SrHfO4 in I41/amd / ML-r²SCAN / gap slope with pressure: 12 meV/GPa
Cd3Cu2SiAg4Sn2Se12 in P-1 / ML-r2SCAN shifted to the HSE06 gap + spin-orbit coupling / onset of direct absorption at 1 per μm: 0.97 eV
Zn4F3 in R-3m / ML-r2SCAN+D4 / density: 5.31 g/cm³
Sc2SnN2 in P63/mmc / ML-r²SCAN / volume: 14.7 Å³/atom
FeSb2 in Pnnm / ML-r²SCAN / ionic permittivity: 12.7
Tl8Se in I4/mmm / ML-r²SCAN / Young's modulus: 18.4 GPa
NaLa2NbAg2S7 in Pnma / ML-r²SCAN / predicted gap slope with log volume: 1.84 eV
SmV6S8 in P-1 / ML-r²SCAN / absorption of a small sphere in water (700 to 1350 nm): 3.36 μm²/μm³